Approximate values from a learned model (not simulated directly):

At the ML-DFT-r2SCAN level, Pt2CuO4 (C2221) shows an electronic part of the relative permittivity (εel) of 13.
According to ML-r2SCAN+rVV10 with HSE06 band edges, InSbS3(001) with an YGe3(001) overlayer (remark: this method failed a lab check) has an n-SBH of 0.3 eV.
At the ML-DFT-r2SCAN level, a neutral missing oxygen atom in PtCdMgO4 (Imma) (O-rich growth conditions) shows an E_form of 2.8 eV.
At the ML-DFT-r2SCAN level, the (114) facet of Pt4Mg3P (I4/mmm) shows a r²SCAN adsorption energy of H2O of -0.7 eV.
At the ML-r2SCAN with hybrid band edges level, the Si3Ge–a-CaO interface (remark: a learned potential made the glass; this method failed a lab check) shows a conduction band offset (insulator minus the semiconductor) of 1.3 eV.
At the ML-r2SCAN+D3 level, amorphous Se0.74Si0.19Ge0.07 (remark: a learned potential made the glass) shows an estimated electronic band gap ignoring tail states of 2.0 eV.
At the ML-DFT-r2SCAN level, GaCoLa3S7 (P63) shows a hole effective mass mh* of 5 m0.
According to ML-r2SCAN+rVV10, single-layer BiOCl in contact with PtTe has an unrelaxed interfacial cleavage energy of 0.2 J m⁻².
According to an ML model of a dielectric-dependent hybrid + SOC, a β-Al0.25Ga1.75O3/β-Al0.5In0.5GaO3 heterostructure on β-Al1.25In0.25Ga0.5O3(010) (remark: this method failed a lab check) has a band offset CBM(second layer) − CBM(first layer) of -0.4 eV.
According to ML-r2SCAN+rVV10 with HSE06 band edges, Im-3m Nb(110) on Ama2 Sr2GeSe4(100) (remark: this method failed a lab check) has an n-SBH of 0.5 eV.
According to ML-DFT-HSE06, Y4Na5Si4O16F (I-4) has an electronic part of the relative permittivity (εel) of 2.8.
At the ML-DFT-r2SCAN level, the (31-2) facet of TiZr4As5 (C2/m) shows a WF of 3.8 eV.
According to ML-r2SCAN+rVV10, single-layer MoSSe (Se side down) in contact with MoSi2(110) has an unrelaxed interfacial cleavage energy of 0.8 J m⁻².
According to an ML model of a dielectric-dependent hybrid + SOC, a SrHf0.25Sn0.75O3/BiSc0.25Lu0.75O3 heterostructure on PbHfO3(001) (remark: this method failed a lab check) has a band offset CBM(second layer) − CBM(first layer) of 0.0 eV.
At the ML-DFT-HSE06 level, In7LuLa24O48 (Cm) shows an estimated bandgap energy of 4.2 eV.
According to ML-DFT-r2SCAN, Sn8Yb3O3 (R-3m) has an incompressibility of 57 GPa.
According to ML-DFT-r2SCAN, Sn7Au5 (I4mm) has a resistivity ρ at 300 K of 30 μΩ·cm.
According to ML-DFT-r2SCAN, TiPtNi4 (F-43m) has an incompressibility of 230 GPa.
At the ML-DFT-r2SCAN level, Tc2CrFe (Fm-3m) shows a G of 109 GPa.
According to ML-DFT-r2SCAN, Ge2Si5As (P-3m1) has a conduction-band effective mass of 0.4 m0.
According to ML-DFT-r2SCAN, the (01-18) facet of SiGe3Pt16 (R-3m) has a WF of 5.3 eV.
At the ML-r2SCAN+U+rVV10 level, the (210) surface of Mg3Cr2Ni6O16 (Pcca) shows a VBM depth below vacuum of 5.9 eV.
At the ML-r2SCAN, quasi-harmonic to first order level, In3Ga2Gd2 (C2/m) shows a r2SCAN-calculated average linear thermal expansivity at room temperature of 15 10⁻⁶/K.
According to ML-r2SCAN+rVV10, amorphous Al0.56Mg0.44O1.28 (remark: a learned potential made the glass) has a density ρ of 3.0 g/cm^3.
At the ML-r2SCAN+rVV10 with HSE06 band edges level, Tl on Li's site in TlLiSe (Pnma) (in the growth that favours it most) (remark: further charges may be stable) shows a formation energy with the Fermi level at midgap of 0.7 eV.
According to ML-DFT-r2SCAN, the (210) facet of SnCuSi (F-43m) has a surface energy γ of 0.5 J m⁻².
According to ML-r2SCAN+rVV10 with HSE06 band edges, C2/m As2Te3(001) on F-43m SiGe(110) has a band offset VBM(film) − VBM(substrate) of -0.1 eV.
According to ML-DFT-r2SCAN, La2SbN3 (Immm) has a ΔHf of -1.0 eV/atom.
At the ML-r2SCAN with hybrid band edges level, the GaN–a-Zr0.6Tb0.4O1.8 interface (remark: a learned potential made the glass; this method failed a lab check; 4f levels left out) shows a conduction band offset (insulator minus the semiconductor) of 1.4 eV.
According to ML-DFT-HSE06, Cs2HgTe (Fm-3m) has an estimated bandgap energy of 2.4 eV.
According to ML-DFT-r2SCAN, amorphous Mg0.42Si0.36La0.22O1.47 (remark: a learned potential made the glass) has a zero-frequency dielectric constant of 11.
At the ML-r2SCAN with HSE06's shift level, amorphous Zn33As7S60 (remark: a learned potential made the glass; this method failed a lab check) shows an estimated optical band gap (Tauc) of 2.5 eV.